Properties predicted by machine learning for real and hypothetical materials (not simulated directly):

[ML-r2SCAN meta-GGA] (112) orthorhombic CuLiSr surface in Pnma: surface energy σ = 0.56 J/m2
[ML-r2SCAN meta-GGA] Ti4O3N2 in Immm, (100) surface: surface energy σ = 1.27 J/m2